{"compound": "trigonal Sn2PdF6", "space_group": "P-31m", "system": "at a temperature of 300 K", "method": "ML-DFT (r2SCAN)", "isotopically pure lattice thermal conductivity [W/(m K)]": 1.16}
{"compound": "triclinic K4MgP14", "space_group": "P1", "system": "at a temperature of 300 K", "method": "ML-DFT (r2SCAN)", "isotopically pure lattice thermal conductivity [W/(m K)]": 0.321}
{"compound": "trigonal SrZn2As2", "space_group": "P-3m1", "system": "at a temperature of 300 K", "method": "ML-DFT (r2SCAN)", "isotopically pure lattice thermal conductivity [W/(m K)]": 5.2}
{"compound": "monoclinic Ba2Mg2Sb3", "space_group": "C2/m", "system": "at a temperature of 300 K", "method": "ML-r2SCAN+rVV10", "isotopically pure lattice thermal conductivity [W/(m K)]": 2.10}